* Ge4SbSe5 (Pm): ML-r2SCAN+rVV10 reflectance (650 nm) 54 %
* GdNbAg2Sn4 (P4mm): ML-DFT (r2SCAN) reflectance (650 nm) 58 %
* Rh3Au3Sn2 (C2/m): ML-DFT (r2SCAN) reflectance (650 nm) 57 %
* BaRhAgGe (Cc): ML-DFT (r2SCAN) reflectance (650 nm) 49 %
* Ca2CuSbP (Cm): ML-r2SCAN+rVV10 reflectance (650 nm) 34 %
* CoIr2Pt12Rh14 (P4mm): ML-DFT (r2SCAN) reflectance (650 nm) 80 %
* YMg5Ag6 (P2/m): ML-DFT (r2SCAN) reflectance (650 nm) 76 %
* MgGaPtSn (I-4m2): ML-DFT (r2SCAN) reflectance (650 nm) 65 %